Estimates from a network trained on simulations for known or invented materials (not simulated directly)

ML-DFT (r2SCAN) predicts that Rb4CdOCl4 (P42/m) has a ΔHf of -1.93 eV atom⁻¹.
ML-DFT (r2SCAN) gives YZrFe2Ge2N (Cm) a Drude plasma energy ħΩ_p of 1.84 eV.
an ML model of the study of a defect (r²SCAN+rVV10, against HSE06's band edges) predicts that a N_i center in As2Te3 (R-3m) (remark: further charges may be stable) has a mid-gap defect formation energy in the most favourable chemical-potential limit of 2.77 eV.
ML-DFT (r2SCAN) gives a-Si0.46B0.33Al0.21O0.847N0.589 (remark: a learned potential made the glass) a static k value of 5.94.